Surrogate-model predictions

diamond cubic Si, substitutional germanium on the silicon sublattice paired with an extra, interstitial beryllium atom | surrogate HSE06 | binding energy (positive if they attract) (Ge_Si(0) + Be_i(+2) → Ge_Si–Be_i(+2)): -0.04 eV
GeO2, Cr on interstitial sites with charge +1, α-quartz | ML-predicted r2SCAN | migration barrier: 0.37 eV
monoclinic ZrO2 (P21/c), complex of the Cr_i defect and a single Si atom replacing Zr at nearest-neighbour separation | estimated HSE06 (remark: shallow levels aren't counted) | location of ε(+2/+1) above the valence band edge: 2.82 eV
wurtzite AlN (P63mc), substitutional I on the N sublattice next to Mg at an Al site | ML-predicted HSE06 | association energy for I_N(0) + Mg_Al(-1) → I_N–Mg_Al(-1): 0.53 eV
HfSiO4, interstitial As atoms with charge 0, zircon-type | ML-r2SCAN | rate-limiting migration barrier: 0.62 eV
diamond (C), nearest-neighbor pair of a Na_i interstitial and O replacing a C atom | surrogate HSE06 | binding energy associated with O_C(-2) + Na_i(+1) → O_C–Na_i(-1): 5.1 eV
θ-Al2O3, Te at an O site next to Y on the Al site | surrogate HSE06 (remark: shallow levels aren't counted) | transition level below conduction band (+4/+3): 6.12 eV
β-Si3N4, C_N-K_i pair | ML-predicted HSE06 | binding energy (positive if they attract) (C_N(0) + K_i(+1) → C_N–K_i(+1)): 0.16 eV
crystalline InGaZnO4, with Ga and Zn ordered in rows, complex of arsenic in place of one zinc atom and silicon substituting for gallium | ML-HSE06 | binding energy evaluated at the conduction band's bottom: -0.21 eV
4H-SiC, B_C substitution paired with a N atom occupying a Si site | surrogate HSE06 | binding energy (positive if they attract) (B_C(-1) + N_Si(+1) → B_C–N_Si(0)): 2.05 eV
alpha-quartz SiO2 (P3221), one Zn atom in place of a host Si atom paired with C substituting for O at nearest-neighbour distance | surrogate HSE06 | neutral binding energy: 5.28 eV
anatase TiO2, interstitial C atom and Al occupying one Ti site on neighbouring sites | ML-estimated HSE06 | complex binding energy for total charge +1: 0.83 eV